At the ML-r²SCAN+U shifted to the HSE06 gap level, Pb8MnGe6O21 (space group R-3c) shows a refractive index at 589 nm of 2.12.
At the ML-r²SCAN+rVV10 shifted to the HSE06 gap level, IrSrKH6 (space group F-43m, #216) shows an onset of direct absorption at 1 per μm of 5.06 eV.
According to ML-r²SCAN + SOC, Sr2MgBr6 (space group P21/c) has a valence spin splitting coefficient α of 0.0000 eV Å.
At the ML-HSE06 hybrid DFT level, ZrAl2O5 (space group Cmc21, #36) shows a birefringence of 0.047.